Q: What does ML-r²SCAN+rVV10 with HSE06 band edges give for the P-3m1 MgBe2N2 (0001)/F-43m ZnS (100) heterointerface?
A: The valence offset (film less substrate) is 0.29 eV.

Task: estimate the ML-r²SCAN+rVV10 result for the (10-10) surface of BiRh2Te2 [P63/mmc].
Answer: surface energy 0.85 J/m2

Task: estimate the ML-r2SCAN result for ScThIr2 [P4/mmm].
Answer: shear modulus 37.0 GPa

Task: estimate the ML-r2SCAN result for La3AlO6 [Fd-3m].
Answer: hole mass 2.48 m_e